Machine-learning estimates, not calculations

- Pm-3m TiTc(100) on P4/mbm Hf3Ge2(110): estimated r²SCAN+rVV10 work of separation 5.2 J m⁻²
- P2/c GdTaO4(010) on P-3m1 Nd2O2S(0001): estimated r²SCAN+rVV10 work of separation 1.3 J m⁻²
- KPrS2 (0001) on hexagonal BN (0001): estimated r²SCAN+rVV10 work of separation 0.2 J m⁻²
- P4/mmm FePt(001) on P63/mmc Ti2InN(0001): estimated r²SCAN+rVV10 work of separation 5.5 J m⁻²
- Ni3Si (111) on Na2Se (111): estimated r²SCAN+rVV10 (remark: this method failed a lab check: work of separation) work of separation 0.7 J m⁻²
- RhF3 (01-12) on Mg2Sn (111): estimated r²SCAN+rVV10 work of separation 2.4 J m⁻²
- Ti2O (01-11) on Ta2N (11-2-1): estimated r²SCAN+rVV10 work of separation 4.6 J m⁻²
- Zn (0001) on MgF2 (101): estimated r²SCAN+rVV10 (remark: this method failed a lab check: work of separation) work of separation 0.3 J m⁻²
- VH2 (111) on cubic CuI (111)A: estimated r²SCAN+rVV10 (remark: this method failed a lab check: work of separation) work of separation 0.5 J m⁻²
- Sr (111)/MoO2 (010) (tugarinovite structure) interface: estimated r²SCAN+rVV10 (remark: this method has passed no lab check, and failed one on pairs that react) work of separation 2.5 J m⁻²
- Co2FeAl (100) on Ba2OTe (001): estimated r²SCAN+rVV10 (remark: this method failed a lab check: work of separation) work of separation 1 J m⁻²
- Au (111)/HfSi (210) (FeB structure) interface: estimated r²SCAN+rVV10 (remark: this method has passed no lab check, and failed one on pairs that react) work of separation 2.6 J m⁻²
- hexagonal La (0001) on Fe (100): estimated r²SCAN+rVV10 work of separation 2.9 J m⁻²
- Pnma HfSi(210) on Pnnm PtO2(010): estimated r²SCAN+rVV10 (remark: this method failed a lab check: work of separation) work of separation 3.8 J m⁻²
- I4/mmm TiAl3(001) on Cmm2 V2MoO8(010): estimated r²SCAN+rVV10 (remark: this method failed a lab check: work of separation) work of separation 3.3 J m⁻²
- P-6m2 MoC(10-11) on C2/c Bi2Se3O10(110): estimated r²SCAN+rVV10 (remark: this method failed a lab check: work of separation) work of separation 2.2 J m⁻²